# Values estimated by a neural network (not calculations)

Calculations on R-3m SmSI(0001) on I41/a SrZnF4(001) with ML-r2SCAN+rVV10 (remark: this method failed a lab check) yield a work of separation of 0.2 J/m^2.
Calculations on Fe3Al2Si4(010) (Cmcm)/aluminum phosphide (100) (F-43m) with ML-r2SCAN+rVV10 (remark: this method failed a lab check) yield a work of separation of 2.4 J/m^2.
Calculations on magnesium selenide (100) (Fm-3m)/ruthenium(0001) (P63/mmc) with ML-r2SCAN+rVV10 (remark: this method failed a lab check) yield a work of separation of 1.8 J/m^2.
Calculations on HfMo2(110) (Fd-3m)/Nb2Se(100) (C2/m) with ML-r2SCAN+rVV10 (remark: this method failed a lab check) yield a work of separation of 3.1 J/m^2.